Surrogate-model predictions

According to estimated HSE06, the Sr-Cu pair (Sr_{Ge}–Cu_{i}) in zinc-blende Si0.5Ge0.5 [F-43m, cubic] (modeled as an ordered alloy) (remark: shallow levels aren't counted) has a (-/0) acceptor level above the valence band of 0.54 eV. According to ML-estimated HSE06, Al on Si's site next to Y on Si's site in Si2N2O [Cmc21] (remark: shallow levels aren't counted) has a (-/0) acceptor level above the valence band of 1.2 eV. According to surrogate HSE06, the B-C pair (B_{Zr}–C_{Hf}) in ordered Hf0.5Zr0.5O2 [Pc, monoclinic] (modeled as an ordered alloy) (remark: shallow levels aren't counted) has a (3-/-) transition level above the valence band of 4.43 eV. According to surrogate HSE06, the Ga-Zr pair (Ga_{Si}–Zr_{C}) in 4H-SiC has a pairing energy (isolated defects minus complex) for Ga_{Si}^{×} + Zr_{C}^{••} ⇌ (Ga_{Si}-Zr_{C})^{••} of 1.79 eV.